ML estimates for possibly hypothetical materials

Calculations on a LaTe/AlN(10-10) stack with ML-r²SCAN with HSE06 band edges (remark: this method failed a lab check) yield an n-type Schottky barrier of 2.07 eV.
With an ML model of a dielectric-dependent hybrid+SOC, we obtain for SrSn0.25Ti0.75O3/Ca0.5Pb0.5Hf0.75Ti0.25O3 on SrSn0.75Ti0.25O3(001) (remark: this method failed a lab check) a valence band discontinuity ΔEv (positive if higher in SrSn₀.₂₅Ti₀.₇₅O₃) of -1.11 eV.
Calculations on Pm-3m KZnF3(110) on I-42m Zr3GeO8(001) with ML-r²SCAN+rVV10 (remark: this method failed a lab check) yield a work of separation of 1.43 J/m².
With ML-r2SCAN, we obtain for tetragonal CuCoSc₂C in P4/mmm, no. 123 a plasma frequency ωp of 3.01 eV.